Approximate values from a learned model (not simulated directly).

rhombohedral MgSbO3 (R3) by ML-DFT-r2SCAN → shear modulus 65 GPa
monoclinic NiSbF5 (C2/c) by ML-r²SCAN+U → shear modulus 19.3 GPa
cubic ZnFe3N4 (P-43m) by ML-DFT-r2SCAN → shear modulus 55 GPa
trigonal Sr7La14Mg43ZrIr2 (P-3m1) by ML-DFT-r2SCAN → shear modulus 18.8 GPa
Ca5Ga2Sb6 (Pbam) by ML-r²SCAN+rVV10 → shear modulus 27.5 GPa
monoclinic WPt2 (C2) by ML-DFT-r2SCAN → shear modulus 139 GPa
tetragonal CaRhIrAl2 (I-4m2) by ML-DFT-r2SCAN → shear modulus 48.4 GPa
monoclinic BaCd2S3 (Cc) by ML-DFT-r2SCAN → shear modulus 13.9 GPa